Values estimated by a neural network (not first-principles results).

| Crystal | Space group | Theory | Rigidity modulus [GPa] |
|---|---|---|---|
| Zn2HfO4 | Fd-3m | ML-DFT (r2SCAN) | 47.2 |
| cubic Ac21Fe8Sn7Si12 | Fm-3m, cubic | ML-DFT (r2SCAN) | 32.4 |
| tetragonal Ta2Cd2Ga3Co6Ir4 | I4/mmm, tetragonal | ML-DFT (r2SCAN) | 83 |
| monoclinic Ba3Sr4Ca2As4N2 | Pm, monoclinic | ML-r2SCAN+rVV10 | 27.0 |